Rough figures, taken from calculations and perturbed at random.

For a system consisting of the 2D heterostructure YOI/Mo0.25W0.75Se2 (remark: this method failed a lab check: barrier for holes), the approximate r²SCAN+rVV10 with HSE06 band edges valence band step from the top layer to the bottom layer is 1.39 eV.
According to approximate r²SCAN+rVV10 with HSE06 band edges, the valence band step from the top layer to the bottom layer for the 2D heterostructure ZrSe2/PdSe2 (remark: this method failed a lab check: barrier for holes) equals -0.39 eV.
Turning to the 2D heterostructure GaGeTe/InSe (remark: this method failed a lab check: barrier for holes), the approximate r²SCAN+rVV10 with HSE06 band edges valence band step from the top layer to the bottom layer amounts to -0.98 eV.
The table lists the approximate r²SCAN+rVV10 with HSE06 band edges valence band step from the top layer to the bottom layer for Sb2Te3 on MoSi2N4 (remark: this method failed a lab check: barrier for holes) as -0.58 eV.
As for ZrS2 on PtSe2 (remark: this method failed a lab check: barrier for holes), the valence band step from the top layer to the bottom layer with approximate r²SCAN+rVV10 with HSE06 band edges comes out at 1.1 eV.
